Please note that all values here are machine-learned estimates of the indicated method's results, not actual calculations or measurements. Some random noise has been added.

The table lists the ML-estimated r2SCAN interface segregation energy (lowest-energy interface site minus semiconductor bulk site) for Zn substituting for Si where HfN meets Si(111) (remark: an idealized interface) as -1.4 eV.
Checked the ML-estimated r2SCAN impurity-modified work of separation for the Co(0001)/Sr-ended SrHfO3(101) (orthorhombic perovskite structure) stack with 9.8e14 F atoms per square centimetre between the layers (remark: not checked against measurements) and got 0.99 J/m2.
The entry for the Ru(0001)/Ta2O5(100) (B-type pentoxide structure) interface after the addition of 6.2 N atoms per square nanometre (remark: not checked against measurements) records the ML-estimated r2SCAN relaxed interfacial work of separation as 0.58 J/m2.
Modelling the Nb3Au2/SiGe(110) interface with a single W interstitial (remark: an idealized interface) with ML-estimated r2SCAN, one finds that the minimum segregation energy (interface minus semiconductor interior, at the most favourable site) is about -3.7 eV.
According to ML-estimated HSE06, the pair binding energy (energy of the isolated neutral defects minus that of the neutral pair) for Co at an interstitial site as a nearest neighbour of Sb on the O sublattice in θ-Al2O3 equals 4.8 eV.
According to ML-estimated HSE06, the neutral complex binding energy for a defect pair in zinc-blende GaP with Se occupying one P site next to one N atom in place of a host P atom equals about 0.82 eV.
In the ML-estimated HSE06 description of a cluster of one S and three B substituted next to a vacancy in Ge (Fd-3m), the overall cluster binding energy (all species neutral, positive when more stable than the fully separated parts) is 2.7 eV.
